{"formula": "AuNO3", "sg": "Cmcm", "xc": "ML-r²SCAN", "mass density [g/cm3]": 5.96}
{"formula": "Si3As4", "sg": "P-43m", "xc": "ML-r²SCAN", "gap to the next-higher conduction band [eV]": 0.04}
{"formula": "silver hafnium iridium oxide (Ag2HfIrO5)", "sg": "P2_1, No. 4", "case": "at T = 300 K", "xc": "ML-r²SCAN", "ρc_v [MJ/(m³ K)]": 2.56}
{"formula": "Sc3PtGa3", "sg": "Cmcm", "xc": "ML-r²SCAN", "volume per atom [Å³ per atom]": 18.7}
{"formula": "C6H4CaN2Se4S3", "sg": "P212121", "xc": "ML-r²SCAN + SOC", "valence-band spin-splitting energy [meV]": 2.83}
{"formula": "cobalt rhodium oxide (CoRh3O6)", "sg": "R-3, No. 148", "xc": "ML-HSE06", "predicted lowest direct bandgap [eV]": 1.85}
{"formula": "Ca3Si8P14", "sg": "P2_1/c, No. 14", "case": "O incorporated on the P sublattice, in the growth environment that most promotes this defect", "xc": "ML-r²SCAN with HSE06 band edges", "remark": "further charges may be stable", "formation energy E_f of the defect with charge 0 for a Fermi level at the top of the valence band [eV]": 2.34}
{"formula": "intermetallic SrCu6", "sg": "P4/nbm, No. 125", "xc": "ML-r²SCAN", "imaginary part of the interband dielectric function at 2 eV": 10.6}